Estimated by a model fitted to DFT

* Co(0001) coating on Al₂SiO₅(101): ML-predicted r2SCAN+rVV10 (remark: this method failed a lab check: a work of adhesion's change between two substrates) ideal work of separation 1 J m⁻²
* P63/mmc Mg(10-10) on R-3m B6P(01-12): ML-predicted r2SCAN+rVV10 (remark: this method failed a lab check: work of separation) ideal work of separation 2.5 J m⁻²
* monoclinic ZrTe₃(001) grown on CsCl-type PrHg(100): ML-predicted r2SCAN+rVV10 ideal work of separation 1.8 J m⁻²
* cubic GaSb(110) grown on rhombohedral InF₃(101̄4): ML-predicted r2SCAN+rVV10 ideal work of separation 1 J m⁻²